At the ML-DFT-r2SCAN level, tetragonal Sr3VO5 (space group #90) shows a vibrational contribution to the free energy at 1000 K of -278 meV/atom. At the ML-DFT-r2SCAN level, tetragonal GeTiAl2 (space group #123) shows an imaginary part of the interband dielectric function at 3 eV of 18.5. According to ML-DFT-r2SCAN, monoclinic Ra7Sn6O19 (space group #12) has a Poisson's ratio of 0.269. According to ML-DFT-r2SCAN, CaYPt2N2 (space group P-3m1) has a Re εr at 633 nm wavelength of -0.8. According to ML-DFT-r2SCAN, tetragonal La2RhCu3As4 (space group #115) has an imaginary part of the interband dielectric function at 0.75 eV of 37.5. According to ML-DFT-r2SCAN, cubic Zn3In5Ga2Ir5Pd5 (space group #216) has an imaginary part of the interband dielectric function at 1.25 eV of 21.4. According to ML-DFT-r2SCAN, triclinic GaPO2S2 (space group #1) has an energy separation to the next conduction band of 0.91 eV. According to ML-DFT-HSE06, monoclinic Hf2(AsO4)2(SO4) (space group #9) has an estimated smallest same-k valence-to-conduction gap with SOC of 6.75 eV. According to ML-DFT-r2SCAN, YHf2Co9 (space group P6/mmm) has a transport spin polarisation of 48 %. According to ML-DFT-r2SCAN, CaLa2Pd4Al3 (space group P-4m2) has an elastic constant C12 of 66 GPa. According to ML-DFT-r2SCAN, tetragonal Mn5Pd4Ga3 (space group #123) has an energy change from FM to the most stable non-FM ordering of -68 meV per magnetic atom. At the ML-DFT-r2SCAN level, hexagonal AgYO2 (space group #194) shows an estimated slope of the minimum direct gap vs. ln(V/V0) of -2.20 eV.